formula, symmetry, functional, imaginary part of the interband dielectric function at 3 eV
ScTiPd5Rh8, R-3m, ML-r²SCAN, 16.7
tetragonal Ir2LaGeSb, #129, ML-r²SCAN, 11.6
monoclinic IrLaCaGe2, #12, ML-r²SCAN, 11.2
tetragonal Pd2Ru2Ba, #139, ML-r²SCAN, 15.5
monoclinic Os5Re15Sc3Ho5Y2, #8, ML-r²SCAN, 19.4
cubic ordered Mg0.5Zn0.5Ni3N, #225, ML-r²SCAN, 10.6
cubic V4MnSe, #216, ML-r²SCAN, 21.5
monoclinic Ta2Ga9BRh2, #12, ML-r²SCAN, 23.7
Pd6Ni2Sb, Immm, ML-r²SCAN, 10.8
SrCu2Sn2Pd8Rh, P3m1, ML-r²SCAN, 10.8
Ba2Sr4Cu9Ni3Sb12, P-4m2, ML-r²SCAN, 11.8
hexagonal ordered CrTe0.5S0.5, #194, ML-r²SCAN, 6.75
rhombohedral Ga2Cu9Zn, #166, ML-r²SCAN, 8.8
monoclinic IrGdSr2O6, #12, ML-r²SCAN, 1.47
orthorhombic Al2NiGd, #63, ML-r²SCAN, 12.0
orthorhombic AlPd2Y6, #71, ML-r²SCAN, 8.7
cubic Ru8SnIn3Ba4, #216, ML-r²SCAN, 11.6
orthorhombic Cu6Ga3Zn2Y10Ge12, #63, ML-r²SCAN, 16.0
tetragonal Pt3RhSi2, #115, ML-r²SCAN, 13.1
monoclinic Ir2BaAs2, #15, ML-r²SCAN, 11.0
VCu3Mn2, P4/mmm, ML-r²SCAN, 14.9
tetragonal Ru2LaSi2N, #139, ML-r²SCAN, 10.8
tetragonal IrCoSm2B2P2, #115, ML-r²SCAN, 11.7
hexagonal RuZr6Te2, #189, ML-r²SCAN, 15.4
ScZn3InSnPd18, P1, ML-r²SCAN, 11.8
orthorhombic plutonium(III) selenide (Pu2Se3), #62, ML-r2SCAN+rVV10, 6.34
orthorhombic Ga3As12Pt, #63, ML-r²SCAN, 17.7
monoclinic Au5Ru21Fe15Ga3, #6, ML-r²SCAN, 21.3
La4In5S13, Pbam, ML-r2SCAN+rVV10, 3.63
monoclinic Pt9Cu3Sc, #12, ML-r²SCAN, 14.0
Ga16Cu3Au3, Imma, ML-r²SCAN, 11.3
tetragonal Sc6GeAu5, #119, ML-r²SCAN, 9.6